Surrogate-model predictions for real and hypothetical materials

When Sc3Si5Ni2RuPt3 in P-4 is calculated with ML-DFT (r2SCAN), the states at Fermi level with spin-orbit coupling is 0.396 per eV per atom.